Output of a DFT surrogate for real and hypothetical materials (not simulated directly).

Calculations on the (0001) surface of Al2WN3 (P3m1) with ML-r2SCAN yield a workfunction of 4.6 eV.